BeBPSO₈ (P2, No. 3) was studied in ML-DFT (r2SCAN), where its average electron effective mass equals 0.6 m0. Sc₃AsSe₆ (F222, No. 22) was studied in ML-r2SCAN+rVV10, where its average electron effective mass equals 0.6 m0. Within ML-r2SCAN+rVV10, Cs₃Rb₃Ge₄Br₁₄ (P2, No. 3) is found to have an average electron effective mass of 0.4 m0. C₅H₅N₃O₄ (P2₁/c, No. 14) was studied in ML-r2SCAN+rVV10, where its average electron effective mass equals 6 m0. Within ML-r2SCAN+rVV10, SrGaAlTe₄ (P4/nbm, No. 125) is found to have an average electron effective mass of 0.25 m0. Al₄Zn₆Cu₃AgSe₁₄ (I-42d, No. 122) was studied in ML-r2SCAN+rVV10, where its average electron effective mass equals 0.16 m0. Within ML-DFT (r2SCAN), Li₂MgRuO₄ (P2/m, No. 10) is found to have an average electron effective mass of 4 m0. Sc₄Cr₆Cd₂TeS₂₅ (Pmm2, No. 25) was studied in ML-DFT (r2SCAN), where its average electron effective mass equals 2.3 m0. Within ML-DFT (r2SCAN), ZnBiGaSeS₃ (P1, No. 1) is found to have an average electron effective mass of 0.5 m0. Within ML-r2SCAN+rVV10, CdIBr (Cmc2₁, No. 36) is found to have an average electron effective mass of 0.3 m0. KBa2AlO4 (Pnma) was studied in ML-DFT (r2SCAN), where its average electron effective mass equals 0.7 m0. Within ML-r2SCAN+rVV10, B₁₂H₁₅FO₂ (P2₁, No. 4) is found to have an average electron effective mass of 5 m0. Within ML-DFT (r2SCAN), BaSr₃In₂O₆Cl₂ (Cmm2, No. 35) is found to have an average electron effective mass of 0.4 m0. Within ML-DFT (r2SCAN), Hf₃SnO₈ (P1, No. 1) is found to have an average electron effective mass of 1.0 m0. Within ML-r2SCAN+rVV10, SrCaMnTe₃ (Cmcm, No. 63) is found to have an average electron effective mass of 0.7 m0. LiBiS2 (P-3m1) was studied in ML-r2SCAN+rVV10, where its average electron effective mass equals 0.3 m0. Rb₃Bi₂PuS₆ (C2/m, No. 12) was studied in ML-r2SCAN+rVV10, where its average electron effective mass equals 16 m0. Within ML-r2SCAN+rVV10, HgSn₄Br₈ (C2/m, No. 12) is found to have an average electron effective mass of 0.6 m0. Cu2MgGeSeS3 (Cm) was studied in ML-HSE06 with spin-orbit coupling where it matters, over all directions, where its average electron effective mass equals 0.23 m0. C₁₁H₁₇NO₅ (P2₁, No. 4) was studied in ML-DFT (r2SCAN), where its average electron effective mass equals 9 m0. Ba₂Zn₂As₂O (I4/mmm, No. 139) was studied in ML-r2SCAN+rVV10, where its average electron effective mass equals 0.22 m0. Within ML-r2SCAN+rVV10, CsY₄Be₆Te₂As₇ (P-3m1, No. 164) is found to have an average electron effective mass of 0.4 m0. Cs₃BaNa₃Si₂F₁₈ (Amm2, No. 38) was studied in ML-DFT (r2SCAN), where its average electron effective mass equals 11 m0. CaAs₂Se₄ (P-1, No. 2) was studied in ML-r2SCAN+rVV10, where its average electron effective mass equals 0.4 m0. Within ML-r2SCAN+U+rVV10, CsTlMnBr₄ (P2₁/m, No. 11) is found to have an average electron effective mass of 0.9 m0. C28H16N4O2Cr2 (P-1) was studied in ML-r2SCAN+rVV10, where its average electron effective mass equals 8 m0. Within ML-r2SCAN+rVV10, FeSi₆O₂H₄Br₂ (Pmc2₁, No. 26) is found to have an average electron effective mass of 3 m0. perovskite neodymium scandate was studied in ML-DFT (r2SCAN), where its average electron effective mass equals 1.7 m0. Within ML-r2SCAN+rVV10, Si₂₂H₃₂Cl₂O₅ (P1, No. 1) is found to have an average electron effective mass of 4 m0. Na₆MnS₄ (P4₂/n, No. 86) was studied in ML-DFT (r2SCAN), where its average electron effective mass equals 0.4 m0. LaScCo₂O₆ (Pmc2₁, No. 26) was studied in ML-r2SCAN+U, where its average electron effective mass equals 1.2 m0. Within ML-DFT (r2SCAN), Sr6La3H3N8 (Fmm2) is found to have an average electron effective mass of 1.0 m0.